# Predictions of a model fitted to DFT for known or invented materials

| formula | symmetry | method | plasma energy [eV] |
|---|---|---|---|
| scandium rhodium palladium germanide Sc4Rh2PdGe4 | C2/m | ML-r²SCAN | 2.6 |
| Zn8Te3AuO12 | I4/mmm | ML-r²SCAN | 1.8 |
| Nb2CrCu3 intermetallic | Cmmm | ML-r²SCAN | 3.7 |
| Y4Al12ZnGa | Aem2 | ML-r²SCAN | 4.0 |
| lanthanum gallium germanide LaGa2Ge | P4/mmm | ML-r²SCAN | 6.7 |
| SrZr2F11 | Ibam | ML-r²SCAN | 0.4 |
| tantalum molybdenum nitride Ta8MoN3 | R-3m | ML-r²SCAN | 4.2 |
| Rb3Pt4Tl4 intermetallic | Amm2 | ML-r2SCAN+rVV10 | 2.4 |
| V5Pd2Au4 intermetallic | I4/mmm | ML-r²SCAN | 2.8 |
| MnTcCuAu intermetallic | I-4m2 | ML-r²SCAN | 3.6 |
| CoIr2Ga3 intermetallic | P4/mmm | ML-r²SCAN | 4.4 |
| cobalt niobium molybdenum sulfide Co2NbMoS6 | C2/m | ML-r²SCAN | 1.1 |
| Sr3Mg4 intermetallic | Immm | ML-r²SCAN | 3.8 |
| Lu5Cu intermetallic | P4/mmm | ML-r²SCAN | 3.1 |
| zirconium strontium boride Zr2SrB2 | P4/mbm | ML-r²SCAN | 3.1 |
| In2Fe15Ag3Pd4 intermetallic | Cmmm | ML-r²SCAN | 4.8 |
| Y4N3Br | R-3m | ML-r2SCAN+rVV10 | 3.4 |
| calcium aluminum cobalt germanide Ca8Al2Co4Ge3 | I4_1/a | ML-r²SCAN | 1.4 |
| La8Ir5Pt intermetallic | I-4 | ML-r²SCAN | 2.1 |
| Ca3Cu5Ag2Au6 intermetallic | C2/m | ML-r²SCAN | 4.9 |
| MnAu5Pd2 intermetallic | I4/mmm | ML-r²SCAN | 5.5 |
| lithium scandium copper phosphide LiScCu2P2 | P-3m1 | ML-r²SCAN | 1.8 |
| Zr8GaCuRh2 intermetallic | I422 | ML-r²SCAN | 2.5 |
| ordered Sr1.5Ca1.5Au2 | P4/mbm | ML-r²SCAN | 2.7 |